Compound  Functional  Remark  Result
InP/AlAsP (68.75% P) heterojunction, strained to GaAs (110)  ML-HSE06 with spin–orbit coupling  this method failed a lab check  VBM of InP relative to AlAs0.3125P0.6875 0.5 eV
In0.25Ga0.75As0.0625P0.9375/GaSb on GaAs(110)  ML-HSE06 with spin–orbit coupling  this method failed a lab check  VBM of In0.25Ga0.75As0.0625P0.9375 relative to GaSb -1.5 eV
In0.8125Ga0.1875As0.6875P0.3125/Al0.5625Ga0.4375As0.625P0.375 heterojunction, strained to Al0.4375Ga0.5625As (001)  ML-HSE06 with spin–orbit coupling  this method failed a lab check  VBM of In0.8125Ga0.1875As0.6875P0.3125 relative to Al0.5625Ga0.4375As0.625P0.375 0.5 eV
InGaP (62.5% In)/In0.5625Al0.4375As0.9375P0.0625 heterojunction, strained to InAs (001)  ML-HSE06 with spin–orbit coupling  this method failed a lab check  VBM of In0.625Ga0.375P relative to In0.5625Al0.4375As0.9375P0.0625 0.0 eV
GeSn (9.375% Sn)/In0.5625Ga0.4375As0.0625P0.9375 heterojunction, strained to GaSb (001)  ML-HSE06 with spin–orbit coupling  this method failed a lab check  VBM of Ge0.90625Sn0.09375 relative to In0.5625Ga0.4375As0.0625P0.9375 0.8 eV
In0.875Al0.125P/AlAs on GaAs(001)  ML-HSE06 with spin–orbit coupling  this method failed a lab check  VBM of In0.875Al0.125P relative to AlAs 0.1 eV
GaAs/In0.5Al0.5As on GaAs(001)  ML-HSE06 with spin–orbit coupling  this method failed a lab check  VBM of GaAs relative to In0.5Al0.5As 0.1 eV
AlGaSb (50% Al)/In0.125Al0.625Ga0.25As0.5Sb0.5 heterojunction, strained to InAs (110)  ML-HSE06 with spin–orbit coupling  this method failed a lab check  VBM of Al0.5Ga0.5Sb relative to In0.125Al0.625Ga0.25As0.5Sb0.5 0.3 eV
In0.125Al0.875As0.6875P0.3125/In0.0625Al0.9375As0.6875P0.3125 heterojunction, strained to AlAs0.125P0.875 (001)  ML-HSE06 with spin–orbit coupling  this method failed a lab check  VBM of In0.125Al0.875As0.6875P0.3125 relative to In0.0625Al0.9375As0.6875P0.3125 0.1 eV
GaP/In0.6875Ga0.3125P0.5625Sb0.4375 heterojunction, strained to InP (001)  ML-HSE06 with spin–orbit coupling  this method failed a lab check  VBM of GaP relative to In0.6875Ga0.3125P0.5625Sb0.4375 -0.4 eV
In0.375Al0.625As0.4375Sb0.5625/GaAsP (62.5% P) heterojunction, strained to GaAs (001)  ML-HSE06 with spin–orbit coupling  this method failed a lab check  VBM of In0.375Al0.625As0.4375Sb0.5625 relative to GaAs0.375P0.625 0.8 eV
In0.8125Ga0.1875As/Al0.125Ga0.875As on InAs(001)  ML-HSE06 with spin–orbit coupling  this method failed a lab check  VBM of In0.8125Ga0.1875As relative to Al0.125Ga0.875As -0.2 eV